Machine-learning estimates, not calculations

{"compound": "P6222 NbGe2(10-10) on I-42d CuAlSe2(110)", "method": "ML-r²SCAN+rVV10", "remark": "this method failed a lab check: work of separation", "separation work [J/m2]": 1.41}
{"compound": "I4/mcm Nb5Ge3(211) on R-3m NaLuS2(0001)", "method": "ML-r²SCAN+rVV10", "remark": "this method failed a lab check: work of separation", "separation work [J/m2]": 0.86}
{"compound": "P63/mmc Ta3AlC2(0001) on P6/mmm NdGa2(10-11)", "method": "ML-r²SCAN+rVV10", "separation work [J/m2]": 3.44}
{"compound": "Pb(100) on Ba2ZnBi2(010)", "method": "ML-r²SCAN+rVV10", "remark": "this method failed a lab check: work of separation", "separation work [J/m2]": 0.71}
{"compound": "Pd7Se2(001) on β-W(100)", "method": "ML-r²SCAN+rVV10", "separation work [J/m2]": 4.38}
{"compound": "hexagonal Co(0001) on Cs2GeF6(111)", "method": "ML-r²SCAN+rVV10", "remark": "this method failed a lab check: work of separation", "separation work [J/m2]": 0.29}
{"compound": "P63/mmc Os(0001) on Pnma CuSbS2(001)", "method": "ML-r²SCAN+rVV10", "remark": "this method failed a lab check: work of separation", "separation work [J/m2]": 2.19}
{"compound": "Pm-3m BaZrO3(100) on P63/mmc YCuO2(11-20)", "method": "ML-r²SCAN+rVV10", "separation work [J/m2]": 1.69}
{"compound": "Sr(111) bonded to MgB2(10−11)", "method": "ML-r²SCAN+rVV10", "remark": "this method has passed no lab check, and failed one on pairs that react", "ideal work of separation (W_sep) [J/m2]": 1.54}
{"compound": "I4/m Nb5Te4(100) on R-3m Bi3Se4(0001)", "method": "ML-r²SCAN+rVV10", "separation work [J/m2]": 0.53}
{"compound": "I4/mmm Rb2HgO2(110) on Cmc21 Mg2PN3(100)", "method": "ML-r²SCAN+rVV10", "separation work [J/m2]": 1.28}
{"compound": "PtSi(100) on CsAu(100)", "method": "ML-r²SCAN+rVV10", "remark": "this method failed a lab check: work of separation", "separation work [J/m2]": 1.29}
{"compound": "Pnma FeB(210) on P63mc MoN(10-10)", "method": "ML-r²SCAN+rVV10", "separation work [J/m2]": 3.26}
{"compound": "Bi(0001) bonded to Li3PO4(010)", "method": "ML-r²SCAN+rVV10", "remark": "this method failed a lab check: a work of adhesion's change between two substrates", "ideal work of separation (W_sep) [J/m2]": 0.26}
{"compound": "Zr2Si(101) on Y5Si3(10-10)", "method": "ML-r²SCAN+rVV10", "separation work [J/m2]": 2.93}
{"compound": "Ti3Al(0001) on PdGa(110)", "method": "ML-r²SCAN+rVV10", "separation work [J/m2]": 3.63}
{"compound": "TiN(001) bonded to Nb2C(0001)", "method": "ML-r²SCAN+rVV10", "remark": "this method has passed no lab check, and failed one on pairs that react", "ideal work of separation (W_sep) [J/m2]": 3.04}
{"compound": "RbGeI3(100) on Sr2Ta2O7(010)", "method": "ML-r²SCAN+rVV10", "separation work [J/m2]": 0.38}
{"compound": "ThOTe(001) on CsICl2(11-20)", "method": "ML-r²SCAN+rVV10", "separation work [J/m2]": 0.2}
{"compound": "TbZn(110) on KTbS2(0001)", "method": "ML-r²SCAN+rVV10", "remark": "this method failed a lab check: work of separation", "separation work [J/m2]": 0.36}
{"compound": "LaPd3(100) on ThSe(100)", "method": "ML-r²SCAN+rVV10", "separation work [J/m2]": 2.76}
{"compound": "Fm-3m Na2S(110) on Fm-3m NaI(110)", "method": "ML-r²SCAN+rVV10", "separation work [J/m2]": 0.66}
{"compound": "InBi(102) on IrGe(001)", "method": "ML-r²SCAN+rVV10", "separation work [J/m2]": 1.68}
{"compound": "Ca3WO6(001) on Li2S(110)", "method": "ML-r²SCAN+rVV10", "separation work [J/m2]": 1.16}